A fitted model's guesses for possibly hypothetical materials (not first-principles results).

1. Ba₃Sb₂(PO₄)₄ (C2/c): ML-r2SCAN shifted to the HSE06 gap+SOC η_max of an ideal 0.5 μm thick solar cell (direct transitions only) 0 %
2. K₂NiBr₄ (I4/mmm): ML-r2SCAN+U+rVV10 shifted to the HSE06 gap η_max of an ideal 0.5 μm thick solar cell (direct transitions only) 1 %